Surrogate-model predictions

Calculations on P6_3/mmc Ti2AlN(0001) on a Fm-3m ScN(100) substrate with ML-estimated r2SCAN+rVV10 (remark: this method failed a lab check: work of separation) yield a work of separation of 2.19 J/m².

Calculations on P-3m1 Ti2O(01-11) on an Im-3m Mo(110) substrate with ML-estimated r2SCAN+rVV10 yield a work of separation of 3.86 J/m².

With ML-estimated r2SCAN+rVV10, we obtain for a film of Fe(110) on LiF(110) (rock salt type) (remark: this method failed a lab check: a work of adhesion's change between two substrates) a work of separation of 0.93 J/m².

Calculations on Pbcn MgNb2O6(100) on a Pbam Ca2SnO4(010) substrate with ML-estimated r2SCAN+rVV10 yield a work of separation of 2.18 J/m².

Calculations on P6/mmm LaGa2(0001) on a P6_222 TaGe2(0001) substrate with ML-estimated r2SCAN+rVV10 yield a work of separation of 2.64 J/m².

Calculations on Pbcn W2C(101) on a Pmmn Ag3Sn(001) substrate with ML-estimated r2SCAN+rVV10 yield a work of separation of 2.61 J/m².

With ML-estimated r2SCAN+rVV10, we obtain for P4/mmm CuAu(110) on a Pm-3m Cu3Au(111) substrate a work of separation of 2.88 J/m².

Calculations on P6_3/mmc Ru(10-10) on a P-3m1 MgBr2(0001) substrate with ML-estimated r2SCAN+rVV10 (remark: this method failed a lab check: work of separation) yield a work of separation of 0.43 J/m².

Calculations on P4_2/n Hf3Ge(110) on an I4/mmm TiH2(101) substrate with ML-estimated r2SCAN+rVV10 yield a work of separation of 3.21 J/m².

With ML-estimated r2SCAN+rVV10, we obtain for P2_1/c Pt5Se4(001) on an I4_1/a CaWO4(112) substrate (remark: this method failed a lab check: work of separation) a work of separation of 0.46 J/m².

With ML-estimated r2SCAN+rVV10, we obtain for P6_3/mmc La(0001) on a Cmcm BaPdS2(010) substrate (remark: this method failed a lab check: work of separation) a work of separation of 1.99 J/m².

Calculations on Fm-3m Cu(110) on a P4/mmm NbIr(101) substrate with ML-estimated r2SCAN+rVV10 yield a work of separation of 3.64 J/m².

With ML-estimated r2SCAN+rVV10, we obtain for I4/mcm Fe2B(101) on a Pca2_1 ZrO2(100) substrate (remark: this method failed a lab check: work of separation) a work of separation of 1.49 J/m².

With ML-estimated r2SCAN+rVV10, we obtain for Fm-3m Al(100) on a Pnma BaCu2Se2(001) substrate (remark: this method failed a lab check: work of separation) a work of separation of 1.74 J/m².

Calculations on Cmc2_1 MoP2(010) on a P4_2/mnm RuIn3(001) substrate with ML-estimated r2SCAN+rVV10 (remark: this method failed a lab check: work of separation) yield a work of separation of 1.62 J/m².

With ML-estimated r2SCAN+rVV10, we obtain for P2_1/m V2O5(001) on a R3m MoS2(0001) substrate a work of separation of 0.22 J/m².